compound	space group	system	functional	remark	result
K$_{2}$Re$_{6}$VCl$_{18}$(41-50) slab	R-3	from the bulk band edges	ML-HSE06	-	ionization energy 6.10 eV
GeSb$_{2}$As$_{6}$Pd$_{3}$	Cm	-	ML-r²SCAN+rVV10	-	predicted band gap E$_{g}$ 0.00 eV
CsCuSe$_{4}$	P2$_{1}$2$_{1}$2$_{1}$	-	ML-r²SCAN	-	G-modulus 9.6 GPa
KTa0.75Sb0.25O3/Ca0.5Pb0.5SnO3 on SrSnO3(001)	-	-	an ML model of a dielectric-dependent hybrid+SOC	this method failed a lab check	conduction band offset (Ca$_{0.5}$Pb$_{0.5}$SnO$_{3}$ relative to KTa$_{0.75}$Sb$_{0.25}$O$_{3}$) 0.17 eV